ML estimates for materials that may not exist (not simulated directly)

Within ML-r2SCAN, amorphous Al2O3 with a crystalline Nb3Ta overlayer, with 2 O/nm² at the interface (remark: a learned potential made the glass) is found to have a work of adhesion W_ad for rigid separation of 2.55 J/m².

Within ML-r2SCAN, amorphous SiO2 with a Bi3Zr overlayer (remark: a learned potential made the glass) is found to have a work of adhesion W_ad for rigid separation of 0.05 J/m².

Co3Ir on amorphous HfO2 was studied in ML-r2SCAN (remark: a learned potential made the glass), where its work of adhesion W_ad for rigid separation equals 2.16 J/m².

amorphous ZrO2 with a crystalline Ir3Y overlayer, with 2 O/nm² at the interface was studied in ML-r2SCAN (remark: a learned potential made the glass), where its work of adhesion W_ad for rigid separation equals 3.76 J/m².

Ga3Sb on amorphous HfO2 was studied in ML-r2SCAN (remark: a learned potential made the glass), where its work of adhesion W_ad for rigid separation equals 0.72 J/m².

Within ML-r2SCAN, amorphous ZrO2 with an Y3Si overlayer (remark: a learned potential made the glass) is found to have a work of adhesion W_ad for rigid separation of 4.37 J/m².

amorphous Al2O3 with an Ir3Mg overlayer was studied in ML-r2SCAN (remark: a learned potential made the glass), where its work of adhesion W_ad for rigid separation equals 2.07 J/m².

Within ML-r2SCAN, amorphous HfO2 with a HfTi overlayer (remark: a learned potential made the glass) is found to have a work of adhesion W_ad for rigid separation of 4.14 J/m².

crystalline Re3RuC4 on amorphous HfO2 was studied in ML-r2SCAN (remark: a learned potential made the glass), where its work of adhesion W_ad for rigid separation equals 1.85 J/m².

Within ML-r2SCAN, crystalline OsMoN2 on amorphous HfO2 with 4.5 O/nm² between them (remark: a learned potential made the glass) is found to have a work of adhesion W_ad for rigid separation of 3.61 J/m².

amorphous SiO2 with a MgPb overlayer was studied in ML-r2SCAN (remark: a learned potential made the glass), where its work of adhesion W_ad for rigid separation equals 0.53 J/m².

Within ML-r2SCAN, CoPb on amorphous SiO2 (remark: a learned potential made the glass) is found to have a work of adhesion W_ad for rigid separation of 0.04 J/m².

Within ML-r2SCAN, amorphous Al2O3 with a crystalline Nb3Au overlayer (remark: a learned potential made the glass) is found to have a work of adhesion W_ad for rigid separation of 2.66 J/m².

Within ML-r2SCAN, amorphous Al2O3 with a crystalline MoSc overlayer, with 7 O/nm² at the interface (remark: a learned potential made the glass) is found to have a work of adhesion W_ad for rigid separation of 2.89 J/m².

Within ML-r2SCAN, amorphous Al2O3 with a largely disordered Ni3Cu overlayer, with 7 O/nm² at the interface (remark: a learned potential made the glass) is found to have a work of adhesion W_ad for rigid separation of 2.11 J/m².

Within ML-r2SCAN, crystalline OsZrC2 on amorphous HfO2 with 4.5 O/nm² between them (remark: a learned potential made the glass) is found to have a work of adhesion W_ad for rigid separation of 3.17 J/m².

Within ML-r2SCAN, amorphous ZrO2 with a Ba3Co overlayer (remark: a learned potential made the glass) is found to have a work of adhesion W_ad for rigid separation of 2.77 J/m².

amorphous HfO2 with a PtLa overlayer was studied in ML-r2SCAN (remark: a learned potential made the glass), where its work of adhesion W_ad for rigid separation equals 2.69 J/m².

Within ML-r2SCAN, crystalline Ta3YHf4 on amorphous ZrO2 (remark: a learned potential made the glass) is found to have a work of adhesion W_ad for rigid separation of 4.35 J/m².

Within ML-r2SCAN, FeTi on amorphous Al2O3 with 2 O/nm² between them (remark: a learned potential made the glass) is found to have a work of adhesion W_ad for rigid separation of 3.18 J/m².

Within ML-r2SCAN, amorphous HfSiO4 with a Nb3Cr overlayer, with 7 O/nm² at the interface (remark: a learned potential made the glass) is found to have a work of adhesion W_ad for rigid separation of 1.73 J/m².

Within ML-r2SCAN, ZrY on amorphous ZrO2 (remark: a learned potential made the glass) is found to have a work of adhesion W_ad for rigid separation of 4.34 J/m².

Within ML-r2SCAN, amorphous ZrO2 with a crystalline NbTaN2 overlayer, with 2 O/nm² at the interface (remark: a learned potential made the glass) is found to have a work of adhesion W_ad for rigid separation of 4.08 J/m².

amorphous HfO2 with an Ir3Ni overlayer, with 7 O/nm² at the interface was studied in ML-r2SCAN (remark: a learned potential made the glass), where its work of adhesion W_ad for rigid separation equals 1.97 J/m².

Within ML-r2SCAN, amorphous ZrO2 with a MoSb overlayer (remark: a learned potential made the glass) is found to have a work of adhesion W_ad for rigid separation of 0.37 J/m².

amorphous HfO2 with a Co3Lu overlayer was studied in ML-r2SCAN (remark: a learned potential made the glass), where its work of adhesion W_ad for rigid separation equals 3.24 J/m².

crystalline Nb3VC4 on amorphous Al2O3 was studied in ML-r2SCAN (remark: a learned potential made the glass), where its work of adhesion W_ad for rigid separation equals 1.07 J/m².

amorphous SiO2 with a Ta3Cu overlayer was studied in ML-r2SCAN (remark: a learned potential made the glass), where its work of adhesion W_ad for rigid separation equals 1.71 J/m².

Within ML-r2SCAN, crystalline Re on amorphous HfO2 with 4.5 O/nm² between them (remark: a learned potential made the glass) is found to have a work of adhesion W_ad for rigid separation of 2.01 J/m².

Within ML-r2SCAN, amorphous SiO2 with a crystalline VWN2 overlayer (remark: a learned potential made the glass) is found to have a work of adhesion W_ad for rigid separation of 0.94 J/m².

Within ML-r2SCAN, Ti3Be on amorphous SiO2 (remark: a learned potential made the glass) is found to have a work of adhesion W_ad for rigid separation of 3.33 J/m².

Within ML-r2SCAN, amorphous ZrO2 with a largely disordered MoTl overlayer, with 2 O/nm² at the interface (remark: a learned potential made the glass) is found to have a work of adhesion W_ad for rigid separation of 1.71 J/m².